formula & space group & method & interband part of Im ε(ω) at a photon energy of 1.25 eV \\
\hline
Au1 V4 Zr1 & F$\bar{4}$3m & ML-DFT (r2SCAN) & 44.6 \\